Learned estimates of DFT results:

ML-r²SCAN gives a (11-22)-oriented B6C6Li3Mg surface in P312, no. 149 a surface energy of 1.49 J/m². ML-r2SCAN+rVV10 predicts that 1L WS2 contacted by Ag(100) has a unrelaxed work of separation of 0.68 J/m².